Ni2Sr2TeO6Br2 [P21/c], 300 K / ML-r²SCAN / lattice thermal conductivity without isotope scattering: 1.3 W/mK
Ba2Si4Tc3Au [R-3] / ML-GGA-PBEsol / ρ(300 K): 93 uOhm cm
InCd2LiS4(110) slab [Pmn21] / ML-r²SCAN / surface energy γ: 0.4 J/m²
amorphous SiO2/HfO2 with an oxide layer of 75% Nd and 25% Ga / ML-r²SCAN (remark: a learned potential made the glass; this method failed a lab check; the HfO2 is largely crystalline) / threshold voltage shift: -0.46 V
cubic NaCl(100) covered by orthorhombic Ba2In2O5(100) / ML-r2SCAN+rVV10 with HSE06 band edges / VBM of Ba2In2O5 relative to NaCl: 3.3 eV
LiSe [I4/m] / ML-HSE / predicted band gap: 1.6 eV
Mg(0001)/Ta-terminated aluminium diboride-type TaB2(0001) / ML-r2SCAN+rVV10 (remark: this method failed a lab check) / interface separation energy: 2.9 J/m²
Mn4Au3Pt [I4/mmm] / ML-r²SCAN / modulus of rigidity (G): 53 GPa
melt-quenched amorphous Ba-Bi-La-O (cation ratio Ba:Bi:La = 49:32:19) / ML-r2SCAN with HSE06's shift (remark: a learned potential made the glass; this method failed a lab check) / predicted Tauc gap energy E_T: 3.3 eV
TiIr7 [Fm-3m], (331) surface / ML-r²SCAN / surface energy γ: 3.0 J/m²
BaB2O4 [P21] / ML-r²SCAN (remark: without LO-TO splitting) / highest-frequency Γ mode without LO–TO splitting: 1327 cm⁻¹
Nb3Pt on CdZnTe2(001) / ML-r2SCAN with HSE06 band edges (remark: this method failed a lab check) / φ_Bn: 0.9 eV
amorphous zirconium-iron-phosphorus (39 at.% Zr, 33 at.% Fe and 28 at.% P) / ML-r²SCAN (remark: a learned potential made the glass; the modulus is about 15% above a fully relaxed glass's) / Young's modulus: 133 GPa
Ta2WCuTe8 [Imm2] / ML-r2SCAN+rVV10 / K_0: 36 GPa
AlZn2Ag [R3m] / ML-r²SCAN / predicted band gap: 0.0 eV
LaYB2O6 [R-3] / ML-r2SCAN0 / static relative permittivity: 13